Machine-learning estimates for possibly hypothetical materials:

Tb5MgSe4 (No. 87) | ML-r2SCAN, from the Fermi surface | average plasma frequency: 2.73 eV
palladium(111)/BaO-terminated barium titanate (001) | ML-r2SCAN+rVV10 with HSE06 band edges | n-type SBH: 2.38 eV
a-Zn0.64Sn0.24Ga0.12O1.3 | ML-r²SCAN (remark: a learned potential made the glass) | dielectric constant κ (static): 13.7
LaAsTe3 (No. 33) | ML-HSE06 | estimated E_gap: 0.96 eV
LiNi2AlO6 (No. 12) | ML-r2SCAN+U | elastic shear modulus: 57 GPa
MgCd2Te3 (Cc), Si on Cd's site | ML-r2SCAN+rVV10 with HSE06 band edges (remark: further charges may be stable) | (0/1−) acceptor level above the valence band: 2.11 eV
RbScTe2O8 (No. 65) | ML-HSE06 | estimated E_gap: 2.79 eV
Mg4LaO(YO3)3 (No. 8), Zr_La | ML-HSE06 (remark: further charges may be stable) | (1+/0) donor level above the valence band: 4.88 eV